Properties predicted by machine learning (not simulated directly):

When N on As's site in Ca3As2 (space group P-3m1) is calculated with ML-hybrid DFT (HSE06) (remark: further charges may be stable), the (0/−) level relative to the valence band maximum is 1.85 eV.